Learned estimates of DFT results for possibly hypothetical materials (not simulated directly).

ML-r2SCAN+rVV10 predicts that tetragonal CdHgTe₂ (space group I4̄2d, #122) has a modulus of rigidity of 13.1 GPa. ML-DFT-HSE06 gives MnAl3MoO8 (space group Pbcn) a predicted band gap of 1.79 eV. ML-DFT-r2SCAN predicts that the orthorhombic HfGe₇O₁₆ (010) surface (space group Immm, #71) has an ionization potential of 8.11 eV. ML-DFT-r2SCAN predicts that the yttrium–indium anti-site defect pair in trigonal In₃Pd₁₂Y (space group P312, #149) (charge: 0) has a formation energy of a pair of neighbouring anti-site defects of 0.07 eV. ML-r2SCAN+rVV10 gives the Td-MoTe₂–1L Bi₂Se₃ interface an unrelaxed work of adhesion of 0.26 J/m2. ML-DFT-r2SCAN gives the orthorhombic In₂Sr₂O₅ (211) surface (space group Ima2, #46) a γ_surf of 1.19 J/m2. an ML model of a dielectric-dependent hybrid + spin-orbit coupling predicts that the SrZrO₃/NaSbO₃ interface, pseudomorphic on LSAT(001) (remark: this method failed a lab check) has a ΔEc (second layer relative to the first layer) of -2.91 eV. ML-DFT-r2SCAN predicts that SrSc2O4 (space group C2) has a high-frequency dielectric constant ε∞ (r2SCAN) of 4.08. ML-HSE06 + spin-orbit coupling gives the Ga₀.₆₂₅In₀.₃₇₅As/Al₀.₃₇₅In₀.₆₂₅P interface, pseudomorphic on In₀.₃₇₅Al₀.₃₁₂₅Ga₀.₃₁₂₅P(110) (remark: this method failed a lab check) a ΔEc (second layer relative to the first layer) of 0.33 eV. ML-r2SCAN with HSE06 band edges predicts that the P vacancy (V_P) in tetragonal AlPS₄ (space group I4̄, #82) (in the growth that favours it most) (remark: further charges may be stable) has a formation energy (EF = Eg/2) of 2.25 eV. ML-PBE0 gives Ca2LaMoO5N (space group P21212) a static εr of 18.2. ML-r2SCAN+rVV10 predicts that PtO4 (space group P21/c) has a bulk modulus of 58 GPa.